Estimates, from a fitted model

Columns: ML-estimated formation enthalpy [eV/atom]; ML-estimated shear modulus [gigapascals]; ML-estimated melting point [K]; ML-estimated bulk modulus B [GPa]
Mg2BeN2 = -1.01 82 1783 127
Fe2.7Sc0.3O4 = -1.89 63 1718 181
Na2SiBr6 = -1.37 5.8 576 13.6
Mn3N1.93Br0.02 = -0.42 88 1633 137
BaTiN2 = -1.48 49.1 1951 104
SrBa(CO3)2 = -2.53 26.5 1347 54
Dy0.5Ho0.5Sb = -1.25 39.6 2335 64
CeSi5 = -0.30 53 1388 95
Eu2Sn = -0.77 20.7 1535 31.0
MnAl4Sb2C6 = 0.00 82 1653 126
CuAsO5.44Se0.06H4 = -1.12 22.2 740 41.0
RbP3O8 = -2.44 19.8 919 30.4
Y0.9Sc0.1I3 = -1.58 8.0 1099 13.6
Lu17O47 = -2.56 61 1656 133
Li0.85Ge0.15 = -0.25 16.7 790 23.7
Li2CsN (Fddd, No. 70) = -0.24 10.8 803 24.1
Li3P2 = -0.73 33.1 1221 37.3
Cd3Ni = -0.05 30.1 918 86
Ba3C2O7 = -2.65 19.4 1499 54
SrH2P2O7 = -2.43 24.5 942 44.9
K4NH = -0.14 7.6 651 14.6
Ir2MnAg = -0.01 83 1752 193
mercuric nitride = 0.44 19.0 765 59
GaBr = -0.72 10.6 504 18.3
RbCdAg4ClO3 = -0.79 15.3 1031 54
In0.9146V0.0584Te = -0.38 15.2 893 31.2
K9TlTe5 = -1.10 7.5 1075 15.4
ErOs2 = -0.31 81 2689 233
SrPN2 = -1.16 57 1674 108
La5Ta4Ga2Fe2C8 = -0.53 69 2015 135
aluminium iodate = -0.88 24.9 755 37.1
Cd0.9Fe2.1Br1.098 = -0.26 21.5 1112 48.3